# Properties predicted by machine learning for known or invented materials

amorphous Ge23Ga17Si51S9
functional: an ML model of a learned potential
mass density (ρ): 4.0 g/cm^3

a-Te54Ge35Si11
functional: an ML model of a learned potential
mass density (ρ): 5.0 g/cm^3

a-Si0.7Ta0.3O1.99N0.1
functional: an ML model of a learned potential
mass density (ρ): 3.7 g/cm^3

amorphous Ti63As37 oxide
functional: an ML model of a learned potential
mass density (ρ): 4.0 g/cm^3

a-S73Ge15Ga12
functional: an ML model of a learned potential
mass density (ρ): 2.5 g/cm^3

a-Se79Si21
functional: an ML model of a learned potential
mass density (ρ): 3.4 g/cm^3

amorphous Ta38As36Y26 oxynitride with 40% N
functional: an ML model of a learned potential
mass density (ρ): 6.1 g/cm^3

a-Se67Si33
functional: an ML model of a learned potential
mass density (ρ): 3.0 g/cm^3

a-S78Ge17Si5
functional: an ML model of a learned potential
mass density (ρ): 2.1 g/cm^3

amorphous Si50Al44Ti6 oxide
functional: an ML model of a learned potential
mass density (ρ): 2.5 g/cm^3

amorphous Sc54Si46 oxynitride with 11% N
functional: an ML model of a learned potential
mass density (ρ): 3.2 g/cm^3

a-Te34Se32Ge21As13
functional: an ML model of a learned potential
mass density (ρ): 4.7 g/cm^3

a-Ge43Te36S21
functional: an ML model of a learned potential
mass density (ρ): 4.7 g/cm^3

a-Ge46S42Ga12
functional: an ML model of a learned potential
mass density (ρ): 3.9 g/cm^3

a-Te78Sb17Se5
functional: an ML model of a learned potential
mass density (ρ): 6.0 g/cm^3

a-Se80Te16Sb4
functional: an ML model of a learned potential
mass density (ρ): 4.6 g/cm^3